Surrogate-model predictions

Formula & Space group & Case & Method & E_bind for (B_Hf-v_Hf)′′ formed from B_Hf′ + v_Hf′ (energy cost of separating the pair) [eV] \\
\hline
HfO2 & Pca21 & Hf vacancy defect complexed with a B substitutional on Hf & surrogate DFT-HSE06 & 0.89 \\